Every entry in this file is a machine-learned estimate of what the listed functional would return, not a calculated or measured result. Some random noise has been added.

Note that the estimated r²SCAN interface segregation energy for Al at an interstitial site where Pt2Si (ThH2 type) meets Si(111) (remark: an idealized interface) is -3.04 eV.
The entry for a pair made of H at an interstitial site and Ge-site Pt in zinc blende SiGe (#216, chemically ordered alloy) records the estimated HSE06 E_b (neutral pair from neutral constituents, energy cost of separating the pair) as about 1.86 eV.
Question: For a pair made of a Si-on-O substitution and a W-on-Al substitution in corundum (Al<sub>2</sub>O<sub>3</sub>), what is the binding energy of the complex (> 0 is attractive) for neutral pair from neutral constituents in estimated HSE06? Answer: 2.0 eV.
The entry for a film of TiN(001) on α-MoB-type WB(112) with 10.4 Mn atoms per square nanometre at the interface (remark: not checked against measurements) records the estimated r²SCAN relaxed film-substrate work of separation as 2.6 J m⁻².
According to estimated HSE06, the Eb (neutral defects, positive means attraction) for a cobalt interstitial adjacent to a palladium interstitial in zinc(II) oxide equals 2.39 eV.
Estimated r²SCAN puts the segregation energy (energy change on moving the dopant from inside the semiconductor to its most stable interface site) for Zn on the Si sublattice located at the Si(110)/NbGe2 (CrSi2 type) boundary (remark: an idealized interface) at -2.1 eV.
The predicted relaxed work of separation (cost per unit area of detaching the film, with the impurity on the more favourable face) for an overlayer of Sn(100) on SiO2(111) (α-cristobalite type) with 1.2e15 atoms/cm² of F at the buried interface (remark: this method failed a lab check: a work of adhesion's change between two substrates), using estimated r²SCAN+rVV10, is 0.70 J m⁻².
Within estimated HSE06, the binding energy Eb (> 0 is attractive) for neutral pair from neutral constituents for O_N-Fe_i in 2H-aluminum nitride comes to 0.9 eV.
Note on the Nb(110)/rock salt-type TiN(001) interface with N impurities at 1.3e15 cm⁻² (remark: this method has passed no lab check, and failed one on pairs that react): work of separation (relaxed, with the impurity staying on whichever surface gives the lower energy) with estimated r²SCAN+rVV10 is 1.10 J m⁻².
